Fe2In2Zr (P4/mmm, no. 123)
functional: ML-DFT (r2SCAN)
reflectance (650 nm): 55.0 %

Ba2Co6PPt (C2/m, no. 12)
functional: ML-DFT (r2SCAN)
reflectance (650 nm): 53.0 %

ZrSc5Sb3PSe (P4/nmm)
functional: ML-DFT (r2SCAN)
reflectance (650 nm): 39.8 %

RuAl12 (Im-3)
functional: ML-DFT (r2SCAN)
reflectance (650 nm): 72.6 %

Mg2PbN (R-3m)
functional: ML-DFT (r2SCAN)
reflectance (650 nm): 62.8 %

CrMoP (P-62m, no. 189)
functional: ML-DFT (r2SCAN)
reflectance (650 nm): 57.5 %

Ca3Ir8Y (P3m1, no. 156)
functional: ML-DFT (r2SCAN)
reflectance (650 nm): 66.3 %

Mo2MnSiN (P4/mmm)
functional: ML-DFT (r2SCAN)
reflectance (650 nm): 59.1 %

Ga4Ge2Y3 (Pm, no. 6)
functional: ML-DFT (r2SCAN)
reflectance (650 nm): 55.6 %

CoMn2Sr4 (C2/m, no. 12)
functional: ML-DFT (r2SCAN)
reflectance (650 nm): 50.6 %

CuIrZn4 (Cmcm, no. 63)
functional: ML-DFT (r2SCAN)
reflectance (650 nm): 60.7 %

RhSc2 (I4/mmm, no. 139)
functional: ML-DFT (r2SCAN)
reflectance (650 nm): 52.6 %

Si2SnTi3 (P63/mmc, no. 194)
functional: ML-DFT (r2SCAN)
reflectance (650 nm): 51.0 %

Hg4OSeTe2 (I-42m, no. 121)
functional: ML-r²SCAN+rVV10
reflectance (650 nm): 32.4 %

Ag4Hf (I4/m, no. 87)
functional: ML-DFT (r2SCAN)
reflectance (650 nm): 58.8 %

Hf6AgBi (Fmmm)
functional: ML-DFT (r2SCAN)
reflectance (650 nm): 54.7 %

Ge3La2Ni2 (C2/m, no. 12)
functional: ML-DFT (r2SCAN)
reflectance (650 nm): 52.4 %

Al8CaMg3 (R3m, no. 160)
functional: ML-DFT (r2SCAN)
reflectance (650 nm): 78.4 %

B6DyGe12 (R-3m, no. 166)
functional: ML-DFT (r2SCAN)
reflectance (650 nm): 47.1 %

BaGaMg2Pd (I4mm, no. 107)
functional: ML-DFT (r2SCAN)
reflectance (650 nm): 68.6 %

CaLaMnSi3 (Fmmm, no. 69)
functional: ML-DFT (r2SCAN)
reflectance (650 nm): 44.5 %

PtS8V5 (F-43m, no. 216)
functional: ML-DFT (r2SCAN)
reflectance (650 nm): 34.8 %

Pd5Sn4Sr2 (Fmmm, no. 69)
functional: ML-DFT (r2SCAN)
reflectance (650 nm): 52.2 %

Nb6Mo5Cr (Immm)
functional: ML-DFT (r2SCAN)
reflectance (650 nm): 62.2 %